Surrogate-model predictions

According to ML-estimated r²SCAN+rVV10, P43212 Cu2S(101) on C2/m Gd3BiO3(100) has an interface separation energy of 1.14 J m⁻².